# Learned estimates of DFT results

ML-RPBE run on ordered Be2Ge0.5Si0.5Se2 in R3m, (10-14) slab finished: adsorption energy of O by RPBE = -0.77 eV
ML-DFT (r2SCAN) run on Ag3ScGeO5 in R-3m finished: predicted band gap = 0.96 eV